Machine-learning estimates, not calculations

Compound  Method  Remark  Result
P42/mnm CrO2(110) on Pbcn FeAl3Si2(001)  ML-estimated r²SCAN+rVV10  -  separation work 3.41 J/m2
Yb (110)/LaZn$_5$ (0001) interface  ML-estimated r²SCAN+rVV10  -  separation work 2 J/m2
interface between AgMg (110) and LiCl (001) (rock salt structure)  ML-estimated r²SCAN+rVV10  this method failed a lab check: a work of adhesion's change between two substrates  ideal work of separation (W$_{sep}$) 0.29 J/m2
P213 PtAl(111) on F-43m BAs(111)B  ML-estimated r²SCAN+rVV10  this method failed a lab check: work of separation  separation work 2.89 J/m2